(0001)-oriented Zr₄AlN₃ surface (P6₃/mmc)
functional: an ML model of the study of adsorption in HSE06 (starting from r²SCAN's structures)
adsorption energy of H by HSE06: -1.51 eV

C₈H₈CuF₆O₄Sb (P-1)
functional: ML-r²SCAN+rVV10
hole mass: 11.6 m_e

BiCo₆Y₁₂ (C2/m)
functional: ML-r2SCAN
bulk modulus: 53 GPa

amorphous SiO2/HfO2 with an oxide layer of 75% Nb and 25% Ce
functional: ML-r2SCAN
remark: a learned potential made the glass; this method failed a lab check; the HfO2 is largely crystalline
threshold shift: -0.384 V

PrSiGeRh₂ (C2/m)
functional: ML-r2SCAN
remark: 4f levels left out
predicted band gap: 0.00 eV

Ta₃ZnGe₂₁Pt₇ (P-1)
functional: ML-PBEsol + spin-orbit coupling
resistivity at 300 K: 89 μΩ cm

W (Im-3m), dilute Co solute
functional: ML-r2SCAN
heat of solution from its element: 1.19 eV

NiCo (Pbcm)
functional: ML-r2SCAN
predicted band gap: 0.00 eV